Estimated by a model fitted to DFT

Q: What does ML-estimated HSE06 give for a complex of Ag substituting for C and interstitial K in 4H-SiC (remark: shallow levels aren't counted)?
A: The +2/+1 ionization level above the VBM is 0.45 eV.